Compound & Space group & Case & Theory & Change of net moment [μB] \\
\hline
BiNa$_{5}$O$_{14}$P$_{4}$ & P$\bar{1}$ & neutral bismuth-site vacancy, under bismuth-rich conditions & ML-DFT (r2SCAN) & 1.10 \\
GaSbZr & P6$_{3}$/mmc & neutral antimony-site vacancy, under antimony-rich conditions & ML-DFT (r2SCAN) & 0.00 \\
Cu$_{3}$Ga$_{8}$La$_{3}$ & Immm & neutral gallium-site vacancy, under gallium-rich conditions & ML-DFT (r2SCAN) & 0.00 \\
C$_{3}$Ce$_{2}$Cr$_{2}$ & C2/m & neutral cerium-site vacancy, under cerium-rich conditions & ML-DFT (r2SCAN) & 0.90 \\
Mg$_{2}$Pd$_{11}$Si$_{7}$Zn$_{2}$ & P$\bar{3}$m1 & neutral silicon-site vacancy, under silicon-rich conditions & ML-DFT (r2SCAN) & -0.01 \\
InSc$_{2}$V & Fm$\bar{3}$m & neutral indium-site vacancy, under indium-rich conditions & ML-DFT (r2SCAN) & -0.03 \\
MoO$_{6}$Te & Amm2 & neutral oxygen-site vacancy, under oxygen-rich conditions & ML-DFT (r2SCAN) & -0.01 \\
F$_{7}$FeMg$_{2}$Mo$_{3}$O$_{6}$ & Cc & neutral oxygen-site vacancy, under oxygen-rich conditions & ML-r2SCAN+U & 0.03 \\
B$_{3}$N$_{12}$Si$_{7}$ & P6$_{3}$/m & neutral silicon-site vacancy, under silicon-rich conditions & ML-DFT (r2SCAN) & -0.24 \\
Cu$_{6}$Mn$_{4}$NbWZn$_{5}$ & P3m1 & neutral niobium-site vacancy, under niobium-rich conditions & ML-DFT (r2SCAN) & 0.99 \\
HfPPd & Pnma & neutral hafnium-site vacancy, under hafnium-rich conditions & ML-DFT (r2SCAN) & -0.03 \\
MnRu$_{4}$Sc$_{3}$ & P4/mmm & neutral manganese-site vacancy, under manganese-rich conditions & ML-DFT (r2SCAN) & 2.94 \\
AuPt$_{3}$ & Pm$\bar{3}$m & neutral platinum-site vacancy, under platinum-rich conditions & ML-DFT (r2SCAN) & 0.00 \\
Se$_{4}$TiV & P6$_{3}$/mmc & neutral vanadium-site vacancy, under vanadium-rich conditions & ML-r2SCAN+rVV10 & -2.69 \\
Al$_{2}$F$_{2}$O$_{4}$Pd & Pnma & neutral palladium-site vacancy, under palladium-rich conditions & ML-DFT (r2SCAN) & 1.67 \\
BaRbS$_{4}$U & I4mm & neutral barium-site vacancy, under barium-rich conditions & ML-r2SCAN+rVV10 & 0.03 \\
Ga$_{3}$O$_{14}$SbSi$_{2}$Sr$_{3}$ & Cc & neutral strontium-site vacancy, under strontium-rich conditions & ML-DFT (r2SCAN) & 1.08 \\
CrLa$_{2}$O$_{6}$ & C2/c & neutral lanthanum-site vacancy, under lanthanum-rich conditions & ML-DFT (r2SCAN) & 1.02 \\
O$_{2}$Si & Pbcn & neutral oxygen-site vacancy, under oxygen-rich conditions & ML-DFT (r2SCAN) & 0.00 \\
BF$_{3}$ & Pm$\bar{3}$m & neutral boron-site vacancy, under boron-rich conditions & ML-DFT (r2SCAN) & 1.03 \\
GaRu$_{5}$Sc$_{4}$ & P4/mmm & neutral scandium-site vacancy, under scandium-rich conditions & ML-DFT (r2SCAN) & 0.01 \\
ordered Hf$_{0.5}$Zr$_{0.5}$Co & Fm$\bar{3}$m & neutral cobalt-site vacancy, under cobalt-rich conditions & ML-DFT (r2SCAN) & -3.01 \\
TiMnC2 & Pnma & neutral Mn vacancy, Mn-rich & ML-DFT (r2SCAN) & 1.79 \\
InIr$_{2}$Ru$_{3}$ & Cmmm & neutral ruthenium-site vacancy, under ruthenium-rich conditions & ML-DFT (r2SCAN) & -0.01 \\
GeInSc & Cmcm & neutral germanium-site vacancy, under germanium-rich conditions & ML-DFT (r2SCAN) & 0.00 \\
AsO$_{7}$Y$_{3}$ & C222$_{1}$ & neutral arsenic-site vacancy, under arsenic-rich conditions & ML-DFT (r2SCAN) & 1.11 \\
Pd$_{2}$Si$_{9}$Y$_{3}$ & Immm & neutral yttrium-site vacancy, under yttrium-rich conditions & ML-DFT (r2SCAN) & 0.00 \\
ZrCu12 & I4/mmm & neutral Cu vacancy, Cu-rich & ML-DFT (r2SCAN) & 0.00 \\
Cu$_{2}$In$_{2}$La & P2/m & neutral indium-site vacancy, under indium-rich conditions & ML-DFT (r2SCAN) & 0.00 \\
Ga7Se2 & P21/c & neutral Se vacancy, Se-rich & ML-DFT (r2SCAN) & 0.00 \\
Cu2InSiS4 & Pmn21 & neutral In vacancy, In-rich & ML-DFT (r2SCAN) & 0.02 \\
CaF$_{3}$Li & Pm$\bar{3}$m & neutral calcium-site vacancy, under calcium-rich conditions & ML-r2SCAN+U & 1.77 \\